## rhombohedral NaYS2 (0001) on top of trigonal Co2AlSi2 (0001)
ML-r²SCAN+rVV10 results
remark: this method failed a lab check
work of separation W_sep: 0.4 J/m2

## cubic CoSi2 (110) on top of tetragonal Ca4As2O (001)
ML-r²SCAN+rVV10 results
remark: this method failed a lab check
work of separation W_sep: 1.2 J/m2

## cubic Au (100) on top of orthorhombic InGaN2 (010) [wurtzite (10-10)]
ML-r²SCAN+rVV10 results
remark: this method failed a lab check
work of separation W_sep: 1.9 J/m2

## tetragonal AlInP2 (100) [zincblende (110)] on top of triclinic HfZrO4 (101) [baddeleyite (-101)]
ML-r²SCAN+rVV10 results
remark: this method failed a lab check
work of separation W_sep: 1.3 J/m2